Estimated by a model fitted to DFT

{"formula": "orthorhombic ZrPtGe(101) deposited on L12 ThRh3(111)", "xc": "ML-r2SCAN+rVV10", "work of separation W_sep [J/m2]": 3.6}
{"formula": "tetragonal AlGaAs2(001) [zincblende (100)] deposited on t-HfO2(001)", "xc": "ML-r2SCAN+rVV10", "work of separation W_sep [J/m2]": 0.5}
{"formula": "orthorhombic Nb3B4(101) deposited on monoclinic Sc2Si2O7(110)", "xc": "ML-r2SCAN+rVV10", "remark": "this method failed a lab check: work of separation", "work of separation W_sep [J/m2]": 1.7}
{"formula": "cubic LaRu2(111) deposited on α-V3S(101)", "xc": "ML-r2SCAN+rVV10", "work of separation W_sep [J/m2]": 3}